K2Ge3Se4 (space group R-3m) / ML-r²SCAN+rVV10 / modulus of rigidity (G): 19 GPa
VS (space group I4mm) / ML-r²SCAN / direction-averaged coefficient of linear thermal expansion (CLTE) at 300 K: 10 ppm/K
melt-quenched amorphous 71Ga₂O₃–29La₂O₃ (mol%) / ML-r²SCAN (remark: a learned potential made the glass) / static dielectric constant ε_0: 15
MgAu on Si(001), with segregated Ga / ML-r²SCAN with HSE06 band edges (remark: this method failed a lab check) / n-SBH: 0.5 eV